Predictions of a model fitted to DFT (not simulated directly):

Calculations on In2SnGeO7 (space group P-31m) with ML-r2SCAN yield a static εr of 14.
Calculations on double perovskite TiZnGd2O6 with ML-r²SCAN and HSE06 yield a static εr of 31.
Calculations on Au2CuGa3S6 (space group I222) with ML-r²SCAN+rVV10 yield a static εr of 10.
With ML-HSE06, we obtain for Ba4FeTaO8 (space group Cmmm) a static εr of 27.
Calculations on AlGaCu2Se2S2 (space group C2) with ML-r2SCAN yield a static εr of 9.
With ML-r²SCAN+U and HSE06, we obtain for Li2AlBiO4 (space group Pna21) a static εr of 11.
Calculations on ZnBa2P2 (space group Ibam) with ML-r²SCAN and r²SCAN+rVV10 yield a static εr of 21.
Calculations on Sc3LuO6 (space group P2_1/m) with ML-r2SCAN yield a static εr of 21.
Calculations on LiAlSe2 (lithium aluminum selenide) (space group I-42d) with ML-r²SCAN+rVV10 yield a static εr of 7.
With ML-r2SCAN, we obtain for LaC6N9 (lanthanum dicyanamide) (space group Cmcm) a static εr of 5.7.
Calculations on C4H12N2CuO4 (space group P2_1/c) with ML-r²SCAN+rVV10 and HSE06 yield a static εr of 4.1.
Calculations on BiCl2S4 (space group Immm) with ML-r2SCAN yield a static εr of 15.
With ML-r²SCAN, with HSE06's ε∞, we obtain for NiBeNa4Ge2O8 (space group P2_1/c) a static εr of 7.
Calculations on CdMg4S5 (space group I-4m2) with ML-r2SCAN yield a static εr of 7.
Calculations on Ag4MoAs4WO17 (space group P-1) with ML-r²SCAN+U and HSE06 yield a static εr of 13.
Calculations on La4Y4Cu4HfTiO20 (space group P-1) with ML-r²SCAN+U, with HSE06's ε∞ yield a static εr of 25.